Machine-learning estimates, not calculations

baddeleyite-type HfO2, complex formed by Si substituting for Hf and As substituting for O (SiHf–AsO) / ML-HSE / binding energy Eb for As_O^••••••• + Si_Hf^× → (As_O–Si_Hf)^••••••• (energy cost of separating the pair) 2.82 eV
theta-Al2O3 in C2/m, Ba on Al's site next to Hf on Al's site / ML-predicted HSE / binding energy Eb for EF at the CBM (energy cost of separating the pair) 0.06 eV